These calculated values have been blurred a little, so none is exact

[approximate HSE06 hybrid DFT] zincite (ZnO), chlorine-vacancy pair (Cl(O)–Vac(Zn)): Eb (> 0 is attractive) for Fermi level in the middle of the gap = 1.67 eV
[approximate r2SCAN meta-GGA] garnet Y3Al5O12, migration of the indium interstitial, charge state +3: 3D migration barrier = 1.19 eV
[approximate HSE06 hybrid DFT] HfSiO4 (I41/amd), Au migration by the interstitial mechanism, zircon-type, charge +1: migration energy (Em) parallel to [0 0 1] = 0.55 eV
[approximate HSE06 hybrid DFT] α-Al2O3 (R-3c), Hf on Al's site next to a vacancy of O: Eb (> 0 is attractive) for Hf(Al)[+] + Vac(O)[+] -> (Hf(Al)-Vac(O))[2+] = -0.41 eV
[approximate HSE06 hybrid DFT] diamond cubic Si (#227), arsenic-vacancy pair (As(Si)–Vac(Si)): Eb (> 0 is attractive) for Fermi level in the middle of the gap = 0.78 eV
[approximate HSE06 hybrid DFT] β-Si3N4 (#176), germanium-oxygen pair (Ge(Si)–O(N)) (remark: the host may rearrange around Ge_Si–O_N(-3); some electrons of Ge_Si–O_N(-3) may be the host's own; the host may rearrange around O_N(-3); some electrons of O_N(-3) may be the host's own): Eb (> 0 is attractive) for Fermi level at the conduction band minimum = -0.85 eV
[approximate HSE06 hybrid DFT] monoclinic ZrO2, lanthanum-titanium pair (La(Zr)–Ti(Zr)) (remark: the host may rearrange around La_Zr–Ti_Zr(+1); the host may rearrange around La_Zr–Ti_Zr(+2)): double donor level (2+/+) above Ev = 0.08 eV
[approximate HSE06 hybrid DFT] monoclinic HfO2 (P21/c), Si on Hf's site next to interstitial O: transition level (0/2−) below Ec = 3.43 eV
[approximate HSE06 hybrid DFT] wurtzite AlN, germanium-lithium pair (Ge(Al)–Li(Al)): Eb (> 0 is attractive) for Ge(Al)[+] + Li(Al)[2−] -> (Ge(Al)-Li(Al))[−] = 1.08 eV
[approximate HSE06 hybrid DFT] C-type Y2O3, germanium-vacancy pair (Ge(Y)–Vac(O)): Eb (> 0 is attractive) for Fermi level at the host's own trapped hole's level = 0.16 eV
[approximate HSE06 hybrid DFT] wurtzite GaN (#186), calcium-vacancy pair (Ca(Ga)–Vac(Ga)) (remark: the host may rearrange around Ca_Ga–v_Ga(-1); Ca_Ga–v_Ga can rearrange into a lower defect): transition level (−/3−) above Ev = 2.04 eV
[approximate HSE06 hybrid DFT] monoclinic Ga2O3, carbon-indium pair (C(O)–In(Ga)): Eb (> 0 is attractive) for Fermi level in the middle of the gap = -0.46 eV